Approximate values from a learned model for real and hypothetical materials (not first-principles results)

ML-RPBE predicts that the (001) facet of Mo7Ti2NiS18 (Cm, monoclinic) has a ΔE_H (RPBE) of -0.1 eV. ML-DFT-HSE06 gives an In vacancy (V_{In}) in InS (R3m, rhombohedral) (remark: further charges may be stable) a (−1/0) level relative to the valence band maximum of 0.2 eV. an ML model of a dielectric-dependent hybrid + spin-orbit coupling gives the Y0.5Bi0.5Al0.5Lu0.5O3/SrHfxSn1−xO3 (x = 0.25) heterojunction on a (001) BaTiO3 substrate (remark: this method failed a lab check) a VBO (first layer relative to the second layer) of 1.7 eV. ML-r2SCAN+rVV10 with HSE06 band edges gives monolayer WSSe (Se side down) on Al(110) (remark: this method failed a lab check) an n-SBH of 0.7 eV. ML-DFT-r2SCAN gives the (012) facet of AlPd2 (Pnma, orthorhombic) a surface energy of 1.7 J m-2. ML-DFT-r2SCAN gives PuTlKF6 (P-31c, trigonal) a heat of formation of -3.3 eV per atom. ML-r2SCAN+rVV10 gives Ag2CaSiS4 (010) [Pc] covered by orthorhombic Na3AgO2 (011) (remark: this method failed a lab check) a work of separation W_sep of 1.0 J m-2. ML-r2SCAN+rVV10 with HSE06 band edges predicts that the Ti (0001)/single-layer α-In2Se3 (tetrahedral In down) junction (remark: this method failed a lab check) has an n-SBH of 0.6 eV. an ML model of a dielectric-dependent hybrid + spin-orbit coupling predicts that the Ca0.5Pb0.5Zr0.25Hf0.75O3/PbSnO3 heterojunction on a (001) SrTiO3 substrate (remark: this method failed a lab check) has a CBO (second layer relative to the first layer) of -1.8 eV. ML-r2SCAN+rVV10 predicts that a-Ge14In34Te52 (remark: a learned potential made the glass) has a per-atom formation energy of -0.2 eV per atom. ML-DFT-r2SCAN predicts that the (001) surface of BaVO2(AsO4) (P21/c) (from the bulk band edges) has an ionization potential (IP) of 7.4 eV. ML-r2SCAN+rVV10 predicts that orthorhombic RuAs2 (010) covered by orthorhombic Mo2C (101) (remark: this method failed a lab check) has a work of separation W_sep of 2.9 J m-2. an ML model of a dielectric-dependent hybrid + spin-orbit coupling gives β-Al0.75In0.25GaO3/β-Al1.5In0.25Ga0.25O3 on β-Ga2O3(001) (remark: this method failed a lab check) a VBO (first layer relative to the second layer) of 0.3 eV. ML-r2SCAN+rVV10 predicts that Mg2CdTeS2 (Cmc21) (at 300 K) has an isotopically pure lattice thermal conductivity of 5 W/mK. ML-r2SCAN+rVV10 gives a-As15Sb2Se40Si43 (remark: a learned potential made the glass) a Young's modulus of elasticity of 31 GPa. ML-DFT-r2SCAN gives the (211) facet of Ir6Sr4O19 (I23, cubic) a surface energy of 1.2 J m-2. ML-DFT-r2SCAN gives crystalline Re on amorphous HfSiO4 with 7 O/nm² between them (remark: a learned potential made the glass) a rigid work of separation of 0.8 J m-2. ML-DFT-r2SCAN gives a-SiO2/(Sn,Ti)Ox/a-HfO2 (Sn:Ti = 75:25 in the interlayer) (remark: a learned potential made the glass; this method failed a lab check; the HfO2 is largely crystalline) a change in threshold voltage of -0.07 V. ML-DFT-r2SCAN gives the dilute limit of In doping in Mn (P4132, cubic) a dissolution energy from the elemental solute of 0.1 eV. ML-r2SCAN+rVV10 gives amorphous Si46N47C7 at 2.537 g/cm³ (remark: a learned potential made the glass) a Young's modulus of elasticity of 201 GPa. ML-DFT-r2SCAN gives RhMo2Ta3 (P4/mmm, tetragonal) a bulk modulus K of 243 GPa. ML-r2SCAN+rVV10 gives cubic CoSi2 (111) covered by hexagonal PdTe (10-11) (remark: this method failed a lab check) a work of separation W_sep of 1.9 J m-2. ML-r2SCAN+rVV10 predicts that a-Bi0.55Ti0.33Ge0.12O1.725 (remark: a learned potential made the glass) has a Young's modulus of elasticity of 66 GPa. ML-r2SCAN+rVV10 predicts that CoAl (110)/Zr-terminated Zr2SnC (0001) (remark: this method failed a lab check) has a work of separation W_sep of 4.3 J m-2.